These calculated values have been blurred a little, so none is exact

We ran approximate HSE06 on a vacancy on the O site in zircon, ZrSiO4 and found that its transition level above valence band (+2/0) is 3.48 eV.